Calculated results with some random noise added

approximate r2SCAN gives the -1 state of C-site N with an adjacent C vacancy in SiC (4H) an activation energy for migration (within the (0 0 1) plane) of 4.23 eV.
approximate HSE06 predicts that Ta on the Hf site in polar orthorhombic HfO2 (remark: some electrons of Ta_Hf(-3) may be the host's own) has a transition level below conduction band (-1/-3) of 0.33 eV.
approximate HSE06 predicts that the C_Al substitutional defect next to one C atom in place of a host Al atom in sapphire (Al2O3) (remark: C_Al–C_Al(-4) may not be converged; C_Al–C_Al(-6) may not be converged) has a transition level above valence band (-4/-6) of 7.18 eV.
approximate HSE06 gives Be on Al's site next to Li on Al's site in wurtzite AlN [P63mc] an energy gain upon Be_Al(0) + Li_Al(+1) → Be_Al–Li_Al(+1) of 0 eV.
approximate HSE06 predicts that Zn in place of one Ga atom next to the Ga vacancy in zinc-blende GaSb (remark: the host may rearrange around Zn_Ga–v_Ga(0)) has a ε(0/-2) measured down from the conduction band edge of 0.55 eV.
approximate r2SCAN predicts that Cr_int in charge state +1 in AlAs [F-43m] (zinc-blende, unpaired electrons: 5) has a long-range migration barrier (in all three dimensions) of 0.29 eV.
approximate HSE06 gives Si on the Hf site beside a F_O substitution in Hf0.5Zr0.5O2 in hafnia's polar orthorhombic form, with Hf and Zr in alternate (001) planes a (+1/-1) level measured from the valence band maximum of 5.51 eV.
approximate HSE06 predicts that a Zr atom occupying a Sc site paired with a vacant Sc site in cubic Sc2O3 [Ia-3] has a binding energy (positive if they attract) (between neutral defects) of 3.93 eV.